Surrogate-model predictions for materials that may not exist

ML-r²SCAN+D3 gives amorphous Se0.48Ge0.23Al0.15S0.14 (remark: a learned potential made the glass) a predicted electronic gap not counting tail states of 1.95 eV.
ML-r²SCAN+D3 predicts that amorphous Ga16Te84 (remark: a learned potential made the glass) has a predicted electronic gap not counting tail states of 0.89 eV.
ML-r2SCAN meta-GGA gives amorphous Pt oxynitride with 11% N (remark: a learned potential made the glass) a predicted band gap including tail states of 2.17 eV.
ML-HSE06 hybrid DFT gives amorphous Te0.49Sb0.26Si0.19Se0.06 (remark: a learned potential made the glass) a predicted electronic gap not counting tail states of 1.57 eV.
ML-r2SCAN meta-GGA gives amorphous Si0.52Al0.25Ta0.23Ox (remark: a learned potential made the glass) a predicted band gap including tail states of 3.77 eV.
ML-r²SCAN+D3 gives amorphous Te0.35S0.29Ga0.23Sb0.13 (remark: a learned potential made the glass) a predicted electronic gap not counting tail states of 1.34 eV.
ML-r2SCAN meta-GGA gives amorphous Mg53Si30Sr11Sc6 oxide (remark: a learned potential made the glass) a predicted band gap including tail states of 4.13 eV.
ML-r²SCAN+D3 gives amorphous As0.5Ga0.31Sb0.19 (remark: a learned potential made the glass) a predicted electronic gap not counting tail states of 1.41 eV.
ML-r2SCAN meta-GGA predicts that amorphous Al0.83Si0.09Ti0.08Ox (remark: a learned potential made the glass) has a predicted band gap including tail states of 3.21 eV.
ML-r2SCAN meta-GGA predicts that amorphous Al36Ta36Ge28 oxide (remark: a learned potential made the glass) has a predicted band gap including tail states of 3.80 eV.
ML-r2SCAN meta-GGA gives amorphous Si63Sc27La10 oxide (remark: a learned potential made the glass) a predicted band gap including tail states of 4.36 eV.
ML-r2SCAN meta-GGA gives amorphous Si0.43Al0.3La0.15Ta0.12Ox (remark: a learned potential made the glass) a predicted band gap including tail states of 4.14 eV.